Surrogate-model predictions

formula  symmetry  case  functional  result
beta-Si3N4  P63/m  Be on Si's site next to C on N's site  surrogate HSE06  binding energy (energy released on pairing) for Be(Si)⁻ + C(N)⁰ ⇌ (Be(Si)-C(N))⁻ 1.41 eV
IGZO  P2/m  complex of an O self-interstitial and a Mg substitutional on Zn, ordered mixed crystal  ML-estimated HSE06  binding energy (energy released on pairing) for Mg(Zn)⁰ + Oᵢ⁺ + h⁺ ⇌ (Mg(Zn)-Oᵢ)²⁺ 0.29 eV